formula & functional & remark & hole barrier from the first layer into the second [eV] \\
\hline
In0.9375Al0.0625As0.5625P0.4375/InGaP (75% In) heterostructure, coherently strained to (001)-oriented GaSb & ML-HSE06 with spin–orbit coupling & this method failed a lab check & 0.01 \\
AlAsP (12.5% P)/ZnCdSe (31.25% Zn) heterostructure, coherently strained to (001)-oriented InP & ML-HSE06 with spin–orbit coupling & this method failed a lab check & 0.47 \\